Estimates for ideal, clean interfaces

Fm-3m LaMg3(110) on Pnnm OsP2(010) was studied in surrogate r2SCAN+rVV10 (remark: this method failed a lab check: work of separation), where its work of separation equals 2.7 J/m².

Re(0001)/RuB2(110) was studied in surrogate r2SCAN+rVV10 (remark: this method has passed no lab check, and failed one on pairs that react), where its work of separation equals 5.04 J/m².

Within surrogate r2SCAN+rVV10, Fd-3m ZrMo2(111) on R-3m RbDyS2(10-14) (remark: this method failed a lab check: work of separation) is found to have a work of separation of 1.86 J/m².

LaMg2(100) deposited on cubic HfO2(111) was studied in surrogate r2SCAN+rVV10 (remark: this method failed a lab check: work of separation), where its work of separation equals 1.28 J/m².